Machine-learning estimates for real and hypothetical materials (not simulated directly)

1. orthorhombic Pd$_2$AgSe in Cmcm: ML-r2SCAN Debye temperature θ$_D$ 203 K
2. orthorhombic LaAgB$_2$ in Cmcm: ML-r2SCAN minimum unscreened plasma energy over polarizations 2.89 eV
3. ZrTaGe₂MoPt₉ in Imm2: ML-r2SCAN imaginary part of the interband dielectric function at 1.5 eV 30.1
4. Ba3SrLi2In2O8 in P4/mmm: ML-r2SCAN conduction-band Fröhlich electron–phonon coupling constant 2.37